Machine-learning estimates for real and hypothetical materials

[ML-r2SCAN] Sc2NiPtGa4 (space group Amm2): reflectance (550 nm) = 51.4 %
[ML-r2SCAN] CaTbCo3Ge2C (space group P1): reflectance (550 nm) = 46.8 %
[ML-r2SCAN] Ca4RuSi (calcium ruthenium silicide) (space group F-43m): reflectance (550 nm) = 51.7 %
[ML-r2SCAN] Y-Rh-Pd-Li compound Y2RhPdLi4 (space group Amm2): reflectance (550 nm) = 56.0 %
[ML-r2SCAN] Zr-Sr-Pd-Ir compound ZrSrPdIr (space group Amm2): reflectance (550 nm) = 48.8 %
[ML-r2SCAN] LaScCu2N4 (lanthanum scandium copper nitride) (space group P4mm): reflectance (550 nm) = 31.4 %
[ML-r2SCAN] Ra4Eu2MoWO12 (space group P1): reflectance (550 nm) = 10.9 %
[ML-r2SCAN] Sc-Al compound Sc2Al3 (space group Cmce): reflectance (550 nm) = 53.1 %
[ML-r2SCAN] SrAg5In2 (space group Immm): reflectance (550 nm) = 79.0 %
[ML-r2SCAN] MgGa2Ge (space group P4/mmm): reflectance (550 nm) = 84.1 %
[ML-r2SCAN] YAlB4 (yttrium aluminum boride) (space group Immm): reflectance (550 nm) = 43.1 %
[ML-r2SCAN+rVV10] Y2SiAs (space group Cmcm): reflectance (550 nm) = 38.4 %
[ML-r2SCAN] YHgSi (space group P63mc): reflectance (550 nm) = 52.0 %
[ML-r2SCAN] SrRuPdBrSn (space group P4/nmm): reflectance (550 nm) = 44.3 %
[ML-r2SCAN] AcRuAsO (space group P4/nmm): reflectance (550 nm) = 43.3 %
[ML-r2SCAN+rVV10] YLuBiO (yttrium lutetium bismuth oxide) (space group R3m): reflectance (550 nm) = 40.9 %